Learned estimates of DFT results for possibly hypothetical materials (not simulated directly)

Q: What does ML-DFT (r2SCAN) give for Ag2GaBO4 (Pmn21)?
A: The hole mass is 2.49 m_e.

Q: What does ML-r²SCAN+rVV10 with HSE06 band edges give for Pnma GeS(100) on R-3 MgPdF6(11-20), fit 3?
A: The valence offset (film less substrate) is 3.23 eV.

Q: What does ML-DFT (r2SCAN) give for Mg5Be5Se4S6 (Pna21)?
A: The electronic permittivity by r2SCAN is 4.51.

Task: estimate the ML-DFT (r2SCAN) result for amorphous B48Si42Zn10 oxide (remark: a learned potential made the glass).
Answer: static dielectric constant 4.18

Q: What does ML-DFT (r2SCAN) give for an isolated P impurity in Na (Fm-3m)?
A: The heat of solution from its element is -0.82 eV.

Task: estimate the ML-r²SCAN+U result for Cs2Cu3SnF12 (R-3m).
Answer: estimated band gap 2.90 eV

Task: estimate the ML model of a dielectric-dependent hybrid + spin-orbit coupling result for the LaxBi1−xLuO3 (x = 0.5)/SrZrO3 heterojunction, strained to BaSnO3 (001) (remark: this method failed a lab check).
Answer: electron barrier from the first layer into the second 0.62 eV

Q: What does ML-DFT (r2SCAN) give for Mg12InGa3Au2 (C2/m)?
A: The shear modulus is 24.2 GPa.

Q: What does ML-r²SCAN+U and HSE06 give for ZnFeSe(InSe3) (Pnma)?
A: The static dielectric constant is 14.4.

Q: What does ML-r²SCAN with HSE06 band edges give for a N-on-O substitution (N_{O}) in Ni4FeO5 (I4/m) (in the growth environment that most promotes this defect) (remark: further charges may be stable)?
A: The formation energy with Fermi level in mid gap is 1.61 eV.

Q: What does ML-r²SCAN+rVV10 give for an Al(001)/Ta2Si(101) stack (remark: this method failed a lab check)?
A: The work of separation is 3.38 J/m².

Task: estimate the ML-r²SCAN+rVV10 result for melt-quenched amorphous YSrSiOx (Y:Sr:Si = 68:25:7) (remark: a learned potential made the glass).
Answer: density 4.76 g/cm³